Learned estimates of DFT results for known or invented materials

monoclinic CuAl(10-1) on a trigonal CaMg$_2$Bi$_2$(10-11) substrate / ML-r²SCAN+rVV10 with HSE06 band edges (remark: this method failed a lab check) / barrier height Φ$_{Bn}$: 0.6 eV